Estimated by a model fitted to DFT

With ML-predicted r2SCAN+rVV10, we obtain for cubic BaNbO3(100) deposited on tetragonal Co2B(101) a work of separation W_sep of 3.03 J/m^2.
With ML-predicted r2SCAN+rVV10, we obtain for orthorhombic PtO2(100) deposited on cubic KCl(110) a work of separation W_sep of 1.03 J/m^2.
Calculations on rhombohedral PtCoO2(01-12) deposited on tetragonal MoSi2(101) with ML-predicted r2SCAN+rVV10 yield a work of separation W_sep of 2.82 J/m^2.
Calculations on hexagonal Mg(10-11) deposited on hexagonal Co(0001) with ML-predicted r2SCAN+rVV10 yield a work of separation W_sep of 2.69 J/m^2.
With ML-predicted r2SCAN+rVV10, we obtain for Pt3Sn(111) on LiF(110) (rock salt structure) (remark: this method failed a lab check: a work of adhesion's change between two substrates) a work of separation W_sep of 0.59 J/m^2.
With ML-predicted r2SCAN+rVV10, we obtain for cubic Co2MnGa(100) deposited on tetragonal MgGeP2(001) (remark: this method failed a lab check: work of separation) a work of separation W_sep of 3.18 J/m^2.
With ML-predicted r2SCAN+rVV10, we obtain for cubic YSb(100) deposited on cubic CuI(110) (remark: this method failed a lab check: work of separation) a work of separation W_sep of 0.42 J/m^2.
Calculations on P-6m2 WC(10-11) on R-3m MoB2(10-14) with ML-predicted r2SCAN+rVV10 yield a work of separation W_sep of 4.97 J/m^2.
With ML-predicted r2SCAN+rVV10, we obtain for CuZn(110) deposited on BaO-ended BaTiO3(001) (cubic perovskite structure) (remark: this method failed a lab check: a work of adhesion's change between two substrates) a work of separation W_sep of 0.67 J/m^2.
With ML-predicted r2SCAN+rVV10, we obtain for rhombohedral MgCN2(11-20) deposited on tetragonal K2HgO2(110) a work of separation W_sep of 0.73 J/m^2.
With ML-predicted r2SCAN+rVV10, we obtain for hexagonal Hf5Ge3(10-10) deposited on orthorhombic AlGaN2(100) [wurtzite (11-20)] (remark: this method failed a lab check: work of separation) a work of separation W_sep of 3.21 J/m^2.
Calculations on Im-3m Na(110) on P63/mmc Ti3AlC2(0001) with ML-predicted r2SCAN+rVV10 yield a work of separation W_sep of 1.26 J/m^2.
With ML-predicted r2SCAN+rVV10, we obtain for hexagonal ScAl3C3(0001) deposited on rhombohedral GeTe(11-20) a work of separation W_sep of 1.76 J/m^2.
Calculations on cubic AuZn(100) deposited on tetragonal FePt(001) with ML-predicted r2SCAN+rVV10 yield a work of separation W_sep of 4.06 J/m^2.
Calculations on Hf(0001) deposited on Ni2B(101) (CuAl2 structure) with ML-predicted r2SCAN+rVV10 (remark: this method has passed no lab check, and failed one on pairs that react) yield a work of separation W_sep of 4.9 J/m^2.
With ML-predicted r2SCAN+rVV10, we obtain for tetragonal CuBSe2(101) deposited on cubic ZnS(100) a work of separation W_sep of 1.06 J/m^2.